Calculated results with some random noise added

Calculations on a lanthanum–tantalum defect pair (La_{Hf}–Ta_{Hf}) in polar orthorhombic HfO2 [Pca21] with approximate HSE (remark: some electrons of La_Hf–Ta_Hf(-5) may be the host's own; La_Hf–Ta_Hf(-5) may not be converged; some electrons of Ta_Hf(-4) may be the host's own) yield a binding energy E_b (positive if bound) for La_{Hf} (q = -1) + Ta_{Hf} (q = -4) -> (La_{Hf}–Ta_{Hf}) (q = -5) of -0.1 eV.

Calculations on a hafnium–lithium defect pair (Hf_{Si}–Li_{i}) in α-quartz SiO2 with approximate HSE (remark: the host may rearrange around Hf_Si–Li_i(-1)) yield a (1+/1-) thermodynamic transition level below the conduction band edge of 1.39 eV.

With approximate r²SCAN, we obtain for migration of the manganese interstitial in zinc blende InP [F-43m] (charge state +2, unpaired electrons: 5) a 3D migration barrier of 0.78 eV.

Calculations on the nitrogen–vacancy pair moving on the arsenic sublattice in zinc blende AlAs [F-43m] (charge state -1) with approximate HSE yield a 3D migration barrier of 1.58 eV.

Calculations on a nitrogen–niobium defect pair (N_{S}–Nb_{W}) in 2H-WS2 [P63/mmc] with approximate HSE yield a (0/1-) thermodynamic transition level above the valence band edge of -0.5 eV.

Calculations on a chlorine–nitrogen defect pair (Cl_{O}–N_{O}) in monoclinic ZrO2 with approximate HSE yield a (0/1-) thermodynamic transition level above the valence band edge of 4.66 eV.

Calculations on C on Al's site next to Zn on Al's site in alpha-Al2O3 [R-3c] with approximate HSE yield a binding energy E_b (positive if bound) for C_{Al} (q = +2) + Zn_{Al} (q = 0) -> (C_{Al}–Zn_{Al}) (q = +2) of 0.65 eV.

Calculations on a calcium–nitrogen defect pair (Ca_{Ga}–N_{O}) in β-Ga2O3 with approximate HSE yield a binding energy E_b (positive if bound) for Ca_{Ga} (q = -1) + N_{O} (q = +4) -> (Ca_{Ga}–N_{O}) (q = +3) of 1.83 eV.

Calculations on a fluorine–silicon defect pair (F_{O}–Si_{Hf}) in monoclinic ordered Hf0.5Zr0.5O2 [Pc] (an ordered alloy) with approximate HSE (remark: some electrons of F_O–Si_Hf(-2) may be the host's own) yield a (1-/2-) thermodynamic transition level above the valence band edge of 4.72 eV.

With approximate HSE, we obtain for S on C's site next to interstitial N in 4H-SiC [P63mc] (remark: N_i can rearrange into a lower defect) a binding energy E_b (positive if bound) for neutral pair from neutral constituents of 1.21 eV.

Calculations on a vacancy–hydrogen defect pair (V_{O}–H_{i}) in sinoite (Si2N2O) with approximate HSE yield a (1-/2-) thermodynamic transition level above the valence band edge of 6.7 eV.

With approximate HSE, we obtain for a magnesium–nitrogen defect pair (Mg_{Zn}–N_{O}) in wurtzite ZnO [P63mc] a binding energy E_b (positive if bound) for Mg_{Zn} (q = 0) + N_{O} (q = -1) -> (Mg_{Zn}–N_{O}) (q = -1) of -0.13 eV.